ML-r2SCAN meta-GGA gives Hf3Ti6Pd12W26O3 (space group Pmm2) a shear wave velocity of 2.68 km s⁻¹.